# Approximate values from a learned model for possibly hypothetical materials (not simulated directly)

NbVZn4Al2 (P4/mmm), (001) surface; ML-DFT-r2SCAN; surface energy σ: 1.9 J m⁻²
Mg4Si6O6N6Te (P-43m), (211) surface; ML-DFT-r2SCAN; surface energy σ: 1.8 J m⁻²
O₆SrTeTi (010) surface (Cmc2₁); ML-r2SCAN+rVV10; surface energy σ: 1.1 J m⁻²
Pd₈Sb₃Sr (112̄0) surface (R3m); ML-r2SCAN+rVV10; surface energy σ: 1.2 J m⁻²
Y2S2(SeS3) (P21/c), (100) surface; ML-DFT-r2SCAN; surface energy σ: 0.3 J m⁻²
N₆Sc₈V (112̄3) surface (R3̄); ML-r2SCAN+rVV10; surface energy σ: 1.6 J m⁻²
Al₂As₄HgSn (230) surface (Pmn2₁); ML-DFT-r2SCAN; surface energy σ: 0.6 J m⁻²
BiF₇Ru (001) surface (C2/m); ML-r2SCAN+rVV10; surface energy σ: 0.3 J m⁻²